Learned estimates of DFT results for materials that may not exist:

| compound | space group | system | theory | remark | (0/+) thermodynamic transition level above the valence band edge [eV] |
|---|---|---|---|---|---|
| orthorhombic BaCuScS3 | Cmcm | Tm-on-Ba substitution (Tm_Ba) | ML-r2SCAN with HSE06 band edges | further charges may be stable; 4f levels left out | 1.8 |